ML-r2SCAN with HSE06 band edges gives a TiNi2Ga/InAs (100) stack (remark: this method failed a lab check) an electron barrier height of -0.50 eV.